| crystal | theory | remark | ΦBn [eV] |
|---|---|---|---|
| Ti3InN (100) (Pm-3m)/KBiS2 (10-14) (R-3m) Schottky contact | ML-r²SCAN+rVV10 with HSE06 band edges | this method failed a lab check | -0.21 |
| Pm-3m MgAg(100) on I-42m Cu2HgGeS4(110) | ML-r²SCAN+rVV10 with HSE06 band edges | this method failed a lab check | 0.29 |
| Ni3Sn4 (20-1) (C2/m)/YOF (0001) (R-3m) Schottky contact | ML-r²SCAN+rVV10 with HSE06 band edges | this method failed a lab check | 2.93 |
| CoSn2 (100) (I4/mcm)/Ba2BiPO6 (0001) (R-3) Schottky contact, coincidence cell 3 | ML-r²SCAN+rVV10 with HSE06 band edges | this method failed a lab check | 1.69 |
| Fd-3m LaNi2(111) on F-43m CdSe(111)A | ML-r²SCAN+rVV10 with HSE06 band edges | this method failed a lab check | -0.24 |
| LaZn (110) (Pm-3m)/RbErO2 (10-14) (R-3m) Schottky contact | ML-r²SCAN+rVV10 with HSE06 band edges | this method failed a lab check; 4f levels left out | 0.98 |
| I41md NbAs(001) on Pna21 MgGeN2(010) | ML-r²SCAN+rVV10 with HSE06 band edges | this method failed a lab check | 1.58 |
| ThNi2 (10-10) (P6/mmm)/ZnCr2O4 (111) (Fd-3m) Schottky contact | ML-r²SCAN+rVV10 with HSE06 band edges | this method failed a lab check | 1.76 |
| Cu2SnTe3 (010) (Imm2)/BaO (100) (Fm-3m) Schottky contact | ML-r²SCAN+rVV10 with HSE06 band edges | this method failed a lab check | 1.69 |
| Fm-3m Cu(111) on R-3m NaInSe2(10-14) | ML-r²SCAN+rVV10 with HSE06 band edges | this method failed a lab check | 0.02 |
| W (100) (Pm-3n)/InGaP2 (100) (P-4m2) [zincblende (110)] Schottky contact | ML-r²SCAN+rVV10 with HSE06 band edges | this method failed a lab check | 0.79 |
| TiAl (110) (P4/mmm)/Cu2CdGeSe4 (001) (I-42m) Schottky contact | ML-r²SCAN+rVV10 with HSE06 band edges | this method failed a lab check | 0.27 |